β-Ga₀.₇₅Al₁.₂₅O₃/β-Ga₁.₅Al₀.₅O₃ heterostructure, pseudomorphic on β-AlGaO₃(2̄01)
functional: an ML model of a dielectric-dependent hybrid+SOC
remark: this method failed a lab check
electron barrier from the first layer into the second: -0.73 eV

SrTi₀.₇₅Sn₀.₂₅O₃/LaScO₃ heterostructure, pseudomorphic on PrScO₃(001)
functional: an ML model of a dielectric-dependent hybrid+SOC
remark: this method failed a lab check
electron barrier from the first layer into the second: 2.44 eV

PbGe₀.₂₅Hf₀.₇₅O₃/SrHfO₃ heterostructure, pseudomorphic on La₀.₅Bi₀.₅LuO₃(001)
functional: an ML model of a dielectric-dependent hybrid+SOC
remark: this method failed a lab check
electron barrier from the first layer into the second: 1.98 eV

β-In₀.₅Al₁.₅O₃/β-In₀.₂₅Al₀.₇₅GaO₃ heterostructure, pseudomorphic on β-Al₁.₂₅Ga₀.₇₅O₃(010)
functional: an ML model of a dielectric-dependent hybrid+SOC
remark: this method failed a lab check
electron barrier from the first layer into the second: -0.26 eV

PbHfO₃/PbTiO₃ heterostructure, pseudomorphic on SrTiO₃(001)
functional: an ML model of a dielectric-dependent hybrid+SOC
remark: this method failed a lab check
electron barrier from the first layer into the second: -0.49 eV

PbZr0.5Ge0.5O3/PbTiO3 on Ba0.5Ca0.5ZrO3(001)
functional: an ML model of a dielectric-dependent hybrid+SOC
remark: this method failed a lab check
electron barrier from the first layer into the second: -0.65 eV

PbSnO3/BaZr0.75Sn0.25O3 on Ba0.5Pb0.5Sn0.5Ti0.5O3(001)
functional: an ML model of a dielectric-dependent hybrid+SOC
remark: this method failed a lab check
electron barrier from the first layer into the second: 1.84 eV

β-AlGa₀.₅In₀.₅O₃/β-AlGaO₃ heterostructure, pseudomorphic on β-Al₀.₇₅Ga₁.₂₅O₃(2̄01)
functional: an ML model of a dielectric-dependent hybrid+SOC
remark: this method failed a lab check
electron barrier from the first layer into the second: 0.67 eV

SrTiO₃/Y₀.₅Bi₀.₅Sc₀.₂₅In₀.₇₅O₃ heterostructure, pseudomorphic on Ba₀.₅Ca₀.₅SnO₃(001)
functional: an ML model of a dielectric-dependent hybrid+SOC
remark: this method failed a lab check
electron barrier from the first layer into the second: 1.46 eV

β-AlGaO3/β-Al0.75In0.25GaO3 on β-In0.25Ga1.75O3(−201)
functional: an ML model of a dielectric-dependent hybrid+SOC
remark: this method failed a lab check
electron barrier from the first layer into the second: -0.25 eV

BiScO₃/PbGe₀.₇₅Zr₀.₂₅O₃ heterostructure, pseudomorphic on Sr₀.₅Ca₀.₅ZrO₃(001)
functional: an ML model of a dielectric-dependent hybrid+SOC
remark: this method failed a lab check
electron barrier from the first layer into the second: -0.38 eV

Ca₀.₅Pb₀.₅Zr₀.₇₅Hf₀.₂₅O₃/NaSb₀.₅Ta₀.₅O₃ heterostructure, pseudomorphic on KTa₀.₂₅Nb₀.₇₅O₃(001)
functional: an ML model of a dielectric-dependent hybrid+SOC
remark: this method failed a lab check
electron barrier from the first layer into the second: -1.02 eV

SrTi₀.₅Hf₀.₅O₃/AgNbO₃ heterostructure, pseudomorphic on Ba₀.₅Pb₀.₅Zr₀.₅Ge₀.₅O₃(001)
functional: an ML model of a dielectric-dependent hybrid+SOC
remark: this method failed a lab check
electron barrier from the first layer into the second: -1.47 eV

β-AlGa₀.₇₅In₀.₂₅O₃/β-Al₁.₂₅In₀.₅Ga₀.₂₅O₃ heterostructure, pseudomorphic on β-Al₀.₅Ga₁.₅O₃(001)
functional: an ML model of a dielectric-dependent hybrid+SOC
remark: this method failed a lab check
electron barrier from the first layer into the second: -0.13 eV

AgTaO₃/Ag₀.₅K₀.₅TaO₃ heterostructure, pseudomorphic on CaZrO₃(001)
functional: an ML model of a dielectric-dependent hybrid+SOC
remark: this method failed a lab check
electron barrier from the first layer into the second: -0.04 eV

β-Al1.25Ga0.75O3/β-Al1.5In0.5O3 on β-AlGaO3(010)
functional: an ML model of a dielectric-dependent hybrid+SOC
remark: this method failed a lab check
electron barrier from the first layer into the second: -0.63 eV

BaZr0.5Sn0.5O3/NaSbO3 on KTa0.25Nb0.75O3(001)
functional: an ML model of a dielectric-dependent hybrid+SOC
remark: this method failed a lab check
electron barrier from the first layer into the second: -4.00 eV

KTa0.25Nb0.75O3/LaAl0.5Y0.5O3 on PrScO3(001)
functional: an ML model of a dielectric-dependent hybrid+SOC
remark: this method failed a lab check
electron barrier from the first layer into the second: 3.54 eV

Ag₀.₅K₀.₅TaO₃/NaSbO₃ heterostructure, pseudomorphic on KTaO₃(001)
functional: an ML model of a dielectric-dependent hybrid+SOC
remark: this method failed a lab check
electron barrier from the first layer into the second: -1.44 eV

NaNb₀.₇₅Ta₀.₂₅O₃/SrTiO₃ heterostructure, pseudomorphic on BaHf₀.₂₅Ti₀.₇₅O₃(001)
functional: an ML model of a dielectric-dependent hybrid+SOC
remark: this method failed a lab check
electron barrier from the first layer into the second: 0.32 eV

LaSc₀.₂₅Al₀.₇₅O₃/AgSb₀.₅Ta₀.₅O₃ heterostructure, pseudomorphic on LaScO₃(001)
functional: an ML model of a dielectric-dependent hybrid+SOC
remark: this method failed a lab check
electron barrier from the first layer into the second: -1.85 eV

β-In₀.₅Al₀.₅GaO₃/β-Ga₁.₇₅In₀.₂₅O₃ heterostructure, pseudomorphic on β-Al₀.₅Ga₁.₅O₃(001)
functional: an ML model of a dielectric-dependent hybrid+SOC
remark: this method failed a lab check
electron barrier from the first layer into the second: -0.10 eV

β-AlGaO₃/β-In₀.₅Al₀.₅GaO₃ heterostructure, pseudomorphic on β-Al₀.₇₅Ga₁.₂₅O₃(001)
functional: an ML model of a dielectric-dependent hybrid+SOC
remark: this method failed a lab check
electron barrier from the first layer into the second: -1.07 eV

PbTiO₃/Ca₀.₅Ba₀.₅HfO₃ heterostructure, pseudomorphic on SrHfO₃(001)
functional: an ML model of a dielectric-dependent hybrid+SOC
remark: this method failed a lab check
electron barrier from the first layer into the second: 2.31 eV